Output of a DFT surrogate for real and hypothetical materials (not first-principles results)

With ML-HSE06, we obtain for trigonal Li₂CaTe₂ in P3̄m1 an ε_inf of 5.17.
Calculations on monoclinic Mn₅Al₂W₃F₂₇ in C2/c with ML-HSE06 yield an ε_inf of 2.21.
With ML-HSE06, we obtain for tetragonal NaLi₃Mg₃BeNb₄O₁₆ in P4̄ an ε_inf of 3.75.
Calculations on CaBeZn2S4 in I-42d with ML-r2SCAN yield an ε_inf of 5.00.
With ML-r2SCAN+U and HSE06, we obtain for NiTe6O13 in R-3 an ε_inf of 4.67.
Calculations on trigonal Ca₂CdTe₃ in P3̄m1 with ML-HSE06 yield an ε_inf of 7.19.
Calculations on rhombohedral Sr₂LaPO₆ in R3̄ with ML-HSE06 yield an ε_inf of 3.56.
Calculations on Ba12Sr8Sn3Ge2As20 in P-1 with ML-HSE06 yield an ε_inf of 8.6.
With ML-HSE06, we obtain for monoclinic BaCdSiO₄ in Cm an ε_inf of 3.00.
Calculations on trigonal yttrium oxyselenide (Y₂O₂Se) in P3̄m1 with ML-r2SCAN yield an ε_inf of 5.07.
With ML-r2SCAN, we obtain for Sb4SiO8 in F-43m a r2SCAN-calculated ε_inf of 4.35.
With ML-r2SCAN, we obtain for monoclinic Li₃Ca₂PN₄ in C2/m a r2SCAN-calculated ε_inf of 4.67.
With ML-r2SCAN, we obtain for tetragonal BeHgSi₂P₄ in I4̄ a r2SCAN-calculated ε_inf of 10.3.
With ML-r2SCAN, we obtain for orthorhombic Sc₄Se₃TeCl₄ in Cmm2 a r2SCAN-calculated ε_inf of 5.65.
With ML-r2SCAN and r2SCAN+rVV10, we obtain for rhombohedral K₆MgS₄ in R3 an ε_inf of 3.11.
With ML-r2SCAN and HSE06, we obtain for monoclinic Gd₁₀Lu₃Si₃Au₃S₂₇ in P2₁ an ε_inf of 6.53.
Calculations on tetragonal LiTaOF₄ in P4/n with ML-r2SCAN yield an ε_inf of 2.41.
Calculations on LaAu3In4O12 in Im-3 with ML-HSE06 yield an ε_inf of 5.04.
Calculations on orthorhombic La₂U₃O₁₂ in Pba2 with ML-HSE06 yield an ε_inf of 4.31.
Calculations on GaVO4 in C2/m with ML-HSE06, on the structure from r2SCAN+U yield an ε∞ (HSE06) of 4.69.
Calculations on tetragonal Sr₃Lu₂O₆ in I4/mmm with ML-r2SCAN yield an ε_inf of 3.65.
Calculations on Y3GaO6 in P2/m with ML-r2SCAN yield an ε_inf of 3.83.
Calculations on NaSmW2O8 in Pbcm with ML-HSE06 yield an ε_inf of 3.65.
Calculations on orthorhombic K₂Sr₇CaLa₆O₁₈ in Ama2 with ML-r2SCAN yield an ε_inf of 3.62.